Estimates, from a fitted model

For each compound: ML-estimated θ_D [K]; ML-estimated coefficient of thermal conductivity [W/(m K)]; ML-estimated highest zone-centre phonon frequency [cm^-1]; ML-estimated incompressibility [GPa]; ML-estimated enthalpy of formation from the elements [eV/atom]
Ba2ZnP2 | 242 1.28 287 43 -1.05
CrAlGe | 414 5.7 358 100 -0.18
Ta₃FeAs₆O₂₄ | 368 3.58 1044 65 -1.93
Zr₀.₆Nb₀.₄Al₃ | 601 34.2 357 110 -0.49
Al₄FeSi₃ | 559 19.7 441 110 -0.21
W4InNi (P4/mcc) | 297 12.6 304 250 0.09
NbB2Os2 | 418 22.1 633 350 -0.45
FeAsPO0.95F0.05 | 406 6.4 688 90 -0.89